Estimates, from a fitted model

For each compound: ML-estimated volume per atom [Å³]; ML-estimated melting temperature [kelvins]; ML-estimated bulk modulus [gigapascals]; ML-estimated room-temperature thermal conductivity [W/(cm K)]; ML-estimated formation enthalpy [eV/atom]
Ni8Sb8SO = 17.3, 1207, 109, 0.191, -0.33
KV4Cu3O12 [Im-3, #204] = 10.0, 1423, 195, 0.0321, -1.99
Mg3Sb2TePb3O14 [P321, #150] = 13.2, 1429, 96, 0.0148, -1.88
Cs2CdGeO4 = 19.7, 1354, 50, 0.0140, -1.84
K2ZnBi2Se5 = 29, 1006, 25.7, 0.00499, -0.77
Ba2FeCuSO3 = 17.0, 1602, 82, 0.0263, -2.12
Sr2H3Cl [P-3m1, #164] = 17.3, 1203, 38.1, 0.0301, -1.19
Rb2LiSr2F7 = 17.2, 1175, 44.1, 0.0126, -3.62
CaSc4SO6 = 12.7, 2165, 148, 0.0441, -3.62
Dy2Cd17 [R-3m, #166] = 22, 935, 60, 0.313, -0.19
IrAu5 [P6/mmm] = 16.4, 1295, 185, 0.59, 0.13
CoV = 12.2, 1771, 199, 0.372, -0.18
Tl3ErTe3 = 33, 1042, 24.8, 0.00484, -0.70
Ca13Ge10H12O34F10 = 12.3, 1328, 73, 0.0253, -2.54
N0.08C0.92 = 8.9, 1777, 116, 0.68, 0.06
Rb2KTmBr6 = 37, 1020, 14.5, 0.0070, -2.13